Estimated by a model fitted to DFT

At the ML-predicted r²SCAN+rVV10 level, hexagonal Co (10-11) grown on ScAl3 (111) shows an interface separation energy of 3.62 J m⁻². According to ML-predicted r²SCAN+rVV10, P63/mmc RhTe(10-11) on Pmn21 Ag3AsS4(010) (remark: this method failed a lab check: work of separation) has an interface separation energy of 1.28 J m⁻². At the ML-predicted r²SCAN+rVV10 level, TiAlN2 (001) [rock salt (100)] grown on LaYO3 (001) (remark: this method failed a lab check: work of separation) shows an interface separation energy of 2.04 J m⁻². According to ML-predicted r²SCAN+rVV10, Mo (100) grown on TlAlF4 (001) (remark: this method failed a lab check: work of separation) has an interface separation energy of 0.51 J m⁻². At the ML-predicted r²SCAN+rVV10 level, CsF (100) grown on FeSi (100) shows an interface separation energy of 0.75 J m⁻². At the ML-predicted r²SCAN+rVV10 level, trigonal SiO2 (10-10) grown on Na3Sb (10-10) shows an interface separation energy of 1.35 J m⁻². According to ML-predicted r²SCAN+rVV10, TiN (100) grown on YB4 (100) has an interface separation energy of 1.5 J m⁻². At the ML-predicted r²SCAN+rVV10 level, Ta (110)/YB-terminated YB2 (11−21) (aluminium diboride structure) (remark: this method has passed no lab check, and failed one on pairs that react) shows a work of interfacial separation per unit area of 4.01 J m⁻². According to ML-predicted r²SCAN+rVV10, Cr3C (011) grown on PdCu3 (100) has an interface separation energy of 3.96 J m⁻². According to ML-predicted r²SCAN+rVV10, P3121 BiPO4(10-10) on R-3m BaNiF6(11-20) has an interface separation energy of 0.27 J m⁻². According to ML-predicted r²SCAN+rVV10, Sr(001) on B-ended NbB2(0001) (aluminium diboride structure) (remark: this method has passed no lab check, and failed one on pairs that react) has a work of interfacial separation per unit area of 2.59 J m⁻². According to ML-predicted r²SCAN+rVV10, InTe (100) grown on CdZnTe2 (112) [zincblende (110)] (remark: this method failed a lab check: work of separation) has an interface separation energy of 0.34 J m⁻². At the ML-predicted r²SCAN+rVV10 level, P4mm BaTiO3(100) on Pm-3m RbGeI3(100) shows an interface separation energy of 0.68 J m⁻². At the ML-predicted r²SCAN+rVV10 level, Co2AlSi2 (01-11) grown on PaAs (100) shows an interface separation energy of 2.28 J m⁻². According to ML-predicted r²SCAN+rVV10, CuAlS2 (110) grown on Sb2Te2Se (0001) has an interface separation energy of 0.28 J m⁻². At the ML-predicted r²SCAN+rVV10 level, FeB (110) grown on ThP (100) shows an interface separation energy of 2.07 J m⁻². At the ML-predicted r²SCAN+rVV10 level, TaNi2 (001) grown on Ag3PS4 (010) (remark: this method failed a lab check: work of separation) shows an interface separation energy of 2.51 J m⁻². At the ML-predicted r²SCAN+rVV10 level, R-3m RbTmO2(0001) on I4/mmm Sr4As2O(001) shows an interface separation energy of 0.27 J m⁻². According to ML-predicted r²SCAN+rVV10, FePt (100) grown on LaMg (111) has an interface separation energy of 3.42 J m⁻². According to ML-predicted r²SCAN+rVV10, MoSi2 (110) grown on In (101) has an interface separation energy of 1.68 J m⁻². According to ML-predicted r²SCAN+rVV10, CdAs2 (100) grown on Li2PdO2 (001) has an interface separation energy of 0.47 J m⁻². According to ML-predicted r²SCAN+rVV10, ThTe (110) grown on NbAs (103) has an interface separation energy of 1.91 J m⁻². According to ML-predicted r²SCAN+rVV10, HfB2 (10-11) grown on LaSb (100) has an interface separation energy of 2.17 J m⁻². According to ML-predicted r²SCAN+rVV10, I4/mmm SrGa4(112) on P42/ncm AuI(001) (remark: this method failed a lab check: work of separation) has an interface separation energy of 0.37 J m⁻². According to ML-predicted r²SCAN+rVV10, Zr3Si (100) grown on Th (100) has an interface separation energy of 2.65 J m⁻². At the ML-predicted r²SCAN+rVV10 level, ThS2 (001) grown on RuGa2 (010) shows an interface separation energy of 1.32 J m⁻². According to ML-predicted r²SCAN+rVV10, Cd (0001)/LiF (001) (rock salt structure) (remark: this method failed a lab check: a work of adhesion's change between two substrates) has a work of interfacial separation per unit area of 0.28 J m⁻². At the ML-predicted r²SCAN+rVV10 level, Nb (110)/ZnO (11−20) (wurtzite structure) (remark: this method failed a lab check: a work of adhesion's change between two substrates) shows a work of interfacial separation per unit area of 2.54 J m⁻². According to ML-predicted r²SCAN+rVV10, Ce (111)/HfSi (210) (FeB structure) (remark: this method has passed no lab check, and failed one on pairs that react) has a work of interfacial separation per unit area of 2.81 J m⁻². According to ML-predicted r²SCAN+rVV10, Nb4N5 (001) grown on Ni2In3 (01-11) has an interface separation energy of 1.89 J m⁻². According to ML-predicted r²SCAN+rVV10, P42/mnm RuO2(110) on Cc Ga2S3(010) (remark: this method failed a lab check: work of separation) has an interface separation energy of 0.74 J m⁻². According to ML-predicted r²SCAN+rVV10, TiRe (100) grown on NbAs (001) has an interface separation energy of 5.07 J m⁻².